| compound | space group | method | phonon-limited resistivity at 300 K [μΩ cm] |
|---|---|---|---|
| calcium yttrium telluride Ca2Y3Te6 | No. 25 | ML-r²SCAN | 48 |
| barium scandium zinc germanide BaScZn2Ge | No. 107 | ML-r²SCAN | 58 |
| Ca2PdN | Cmcm | ML-r²SCAN | 38 |
| In5Ir5Cu2 | C2/m | ML-r²SCAN | 24 |
| lanthanum thorium aluminum nitride La9ThAl2N5 | No. 123 | ML-r²SCAN | 72 |
| Ba5Si5Pb | No. 187 | ML-r²SCAN | 110 |
| tantalum nitride TaN | No. 189 | ML-r²SCAN | 10 |
| Co8SiGe7Pd8 | No. 62 | ML-GGA-PBEsol | 53 |